| formula | space group | system | functional | remark | result |
|---|---|---|---|---|---|
| rhombohedral Cs₈Sb₇AsS₃O₂₁ | No. 148 | - | ML-r2SCAN | - | optical permittivity ε_opt 3.16 |
| In₀.₁₂₅Ga₀.₈₇₅P₀.₇₅Sb₀.₂₅–InGaP (25% In) heterointerface (substrate: AlAs(001)) | - | - | ML-HSE06 + SOC | this method failed a lab check | valence band offset of the first layer with respect to the second layer 0.43 eV |
| V2O2ClF | I4/m | - | ML-HSE06 | - | predicted energy gap 2.50 eV |
| orthorhombic Al-Pd compound AlPd₂(1 3 1) surface | No. 63 | - | ML-r2SCAN | - | WF 4.71 eV |
| trigonal SrZn₂As₂(0001) on top of orthorhombic molybdenum trioxide (100) | - | - | ML-r2SCAN+rVV10 with HSE06 band edges | - | valence band offset of the film with respect to the substrate 3.01 eV |
| hexagonal sodium zinc oxide (Na₆ZnO₄) | No. 186 | Na interstitial (Naᵢ) | ML-DD-RSH-CAM | further charges may be stable | (+/0) donor level above the valence band 5.32 eV |
| Ga4Hg5Sb | Cmmm | (021) surface | ML-r2SCAN | - | WF 4.21 eV |
| monoclinic dysprosium sesquioxide | No. 12 | Zr incorporated on the Dy sublattice (Zr_Dy) | ML-r2SCAN with HSE06 band edges | further charges may be stable; 4f levels left out | (0/−) acceptor level above the valence band 5.19 eV |
| Hf | P63/mmc | dilute Sb solute | ML-r2SCAN | - | ΔH_sol (elemental solute reference) -0.86 eV |
| hafnium(0001)/yttrium fluoride (001) (β-YF3 structure) stack | - | - | ML-r2SCAN+rVV10 | this method failed a lab check | reversible work per unit area to separate the interface into two free surfaces 1.24 J/m2 |
| In₀.₁₂₅Ga₀.₈₇₅As₀.₈₁₂₅Sb₀.₁₈₇₅–Zn₀.₁₈₇₅Cd₀.₁₂₅Mg₀.₆₈₇₅Se heterointerface (substrate: InP(001)) | - | - | ML-HSE06 + SOC | this method failed a lab check | valence band offset of the first layer with respect to the second layer 1.73 eV |
| monolayer MoS2 on Rh(111) | - | - | ML-r2SCAN+rVV10 with HSE06 band edges | this method failed a lab check | Schottky barrier to the conduction band 0.86 eV |